Estimates for ideal, clean interfaces

1. orthorhombic TiSi(001)/tetragonal CuAlS$_{2}$(101) junction: surrogate r2SCAN+rVV10 (remark: this method failed a lab check: work of separation) work of separation 1.5 J/m²
2. orthorhombic Ir$_{2}$Si(010)/hexagonal Mg(10$\bar{1}$0) junction: surrogate r2SCAN+rVV10 work of separation 3.1 J/m²
3. LaGaO$_{3}$(100) (orthorhombic perovskite structure) covered by Ba(110): surrogate r2SCAN+rVV10 (remark: this method failed a lab check: a work of adhesion's change between two substrates) work of separation 1.7 J/m²
4. α-Li$_{3}$N(11$\bar{2}$0)/stannite Ag$_{2}$ZnSnS$_{4}$(110) junction: surrogate r2SCAN+rVV10 work of separation 1.4 J/m²